Estimated by a model fitted to DFT

1. o-HfO2 [Pca21], N_O-V_Hf pair: surrogate HSE06 (remark: shallow levels aren't counted) transition level above valence band (0/-1) 2.5 eV
2. rutile SnO2 [P42/mnm], Ag on the Sn sublattice as a nearest neighbour of the F_O substitutional defect: ML-HSE06 energy released by the reaction Ag_Sn(-2) + F_O(+1) → Ag_Sn–F_O(-1) 1.61 eV